A fitted model's guesses for real and hypothetical materials (not first-principles results).

1. Y$_{2}$AlBN$_{4}$ (I$\bar{4}$, no. 82): ML-HSE06 hybrid DFT estimated VBM–CBM gap 3.27 eV
2. La(ONa)$_{3}$ (P6$_{3}$/m, no. 176): ML-HSE06 hybrid DFT estimated VBM–CBM gap 3.82 eV
3. SbGaO3 (P-1): ML-HSE06 hybrid DFT estimated VBM–CBM gap 3.58 eV
4. CsSc$_{2}$S$_{3}$ (cesium scandium sulfide) (P$\bar{3}$m1, no. 164): ML-HSE06 hybrid DFT estimated VBM–CBM gap 0.00 eV
5. Sc$_{3}$InS$_{6}$ (scandium indium sulfide) (Pnnm, no. 58): ML-HSE06 hybrid DFT estimated VBM–CBM gap 1.98 eV
6. Zn$_{8}$Be$_{8}$C$_{15}$RuN$_{32}$ (P$\bar{4}$, no. 81): ML-evGW0 estimated VBM–CBM gap 3.93 eV
7. FrHPO$_{3}$Cl (P$\bar{1}$, no. 2): ML-HSE06 hybrid DFT estimated VBM–CBM gap 6.51 eV
8. BaCu2ZrS4 (I222): ML-GW (G0W0@r²SCAN) estimated VBM–CBM gap 1.95 eV
9. Ti$_{5}$ZnGa$_{2}$Sn$_{2}$O$_{18}$ (R3, no. 146): ML-HSE06 hybrid DFT estimated VBM–CBM gap 4.53 eV
10. ZrTa2SiB2O12 (P21/c): ML-HSE06 hybrid DFT estimated VBM–CBM gap 5.05 eV
11. Cu7ZrGeTa3O20 (P1): ML-HSE06 hybrid DFT estimated VBM–CBM gap 1.51 eV
12. BaSr$_{3}$In$_{2}$Po$_{2}$O$_{11}$ (P1, no. 1): ML-HSE06 hybrid DFT estimated VBM–CBM gap 2.84 eV